Compound  Space group  Functional  Ordinary refractive index at 589 nm
Rb₄CsSbCl₁₂  P4/mmm, #123  ML-r2SCAN+rVV10 shifted to the HSE06 gap  1.88
FeLiO2  R-3m  ML-r2SCAN shifted to the HSE06 gap  2.23
CaCoRuO₆  P312, #149  ML-r2SCAN+U shifted to the HSE06 gap  3.20
SrFe₂Se₄  I4/m, #87  ML-r2SCAN shifted to the HSE06 gap  3.44
Mg₂InVO₆  R3, #146  ML-r2SCAN+U shifted to the HSE06 gap  2.34
K₂SrCdAs₂  P-4m2, #115  ML-r2SCAN+rVV10 shifted to the HSE06 gap  3.20
K₃Y₃ZrS₈  R-3m, #166  ML-r2SCAN shifted to the HSE06 gap  2.39
Cs2RhBr4F  P4/mmm  ML-r2SCAN+rVV10 shifted to the HSE06 gap  2.03
Sm₂Se₂O₇  I4₁/a, #88  ML-r2SCAN+U shifted to the HSE06 gap  1.99
K2GeSe6O21  P-3  ML-r2SCAN shifted to the HSE06 gap  1.72
Na₄ZrW₄O₁₆  I4₁/a, #88  ML-r2SCAN shifted to the HSE06 gap  1.93
Cd2SiTe4  I-42m  ML-r2SCAN shifted to the HSE06 gap  3.15
NASICON-type KZr₂(AsO₄)₃  -  ML-r2SCAN shifted to the HSE06 gap  1.70
Fr₃BrCl₂  P-3m1, #164  ML-r2SCAN shifted to the HSE06 gap+SOC  1.64
C28H32FCuN8S4  I-4  ML-r2SCAN+rVV10 shifted to the HSE06 gap  1.83
SrPdIrO₆  P312, #149  ML-r2SCAN shifted to the HSE06 gap  3.41
NaTaO₃  R-3, #148  ML-r2SCAN+rVV10 shifted to the HSE06 gap  1.99
CaMgS2  P-4m2  ML-r2SCAN shifted to the HSE06 gap  2.03
Pr₂Mo₂O₇  I4₁/a, #88  ML-r2SCAN+U shifted to the HSE06 gap  2.34
La3Y9Co2W11O55  I4mm  ML-r2SCAN+U shifted to the HSE06 gap  2.17
Gd3Zr2BiO10  P321  ML-r2SCAN shifted to the HSE06 gap  2.19
Rb₂AgScCl₆  R-3, #148  ML-r2SCAN+rVV10 shifted to the HSE06 gap  1.81
Ca(SH)I  P6₃mc, #186  ML-r2SCAN+rVV10 shifted to the HSE06 gap  1.96
K₂Pt₃SnSe₆  R-3m, #166  ML-r2SCAN+rVV10 shifted to the HSE06 gap  3.77